Machine-learning estimates, not calculations

We ran surrogate DFT-HSE06 on the K-Be pair (Kᵢ–Beᵢ) in wurtzite gallium nitride (P6₃mc, #186) (remark: shallow levels aren't counted) and found that its ε(3+/+) − Ev is 2.89 eV.
We ran ML-estimated DFT-HSE06 on the Ca-As pair (Ca_{Hf}–As_{Hf}) in m-hafnium oxide (remark: shallow levels aren't counted) and found that its ε(3−/5−) − Ev is 5.3 eV.
We ran ML-DFT-HSE06 on the F-Ag pair (Fᵢ–Ag_{Si}) in diamond cubic silicon (Fd-3m, #227) (remark: shallow levels aren't counted) and found that its ε(+/0) − Ev is 0.44 eV.
We ran estimated DFT-HSE06 on the Cr-C pair (Crᵢ–C_{O}) in α-alumina (R-3c, #167) (remark: shallow levels aren't counted) and found that its ε(4+/2+) − Ev is 1.96 eV.
When Ca on C's site next to Pd on C's site in 4H-SiC (P63mc) is calculated with ML-DFT-HSE06 (remark: shallow levels aren't counted), the ε(0/−) − Ev is 2.05 eV.
We ran ML-predicted DFT-HSE06 on the N-Lu pair (N_{O}–Lu_{Si}) in alpha-quartz silica (P3₂21, #154) (remark: shallow levels aren't counted) and found that its ε(0/−) − Ev is 3.48 eV.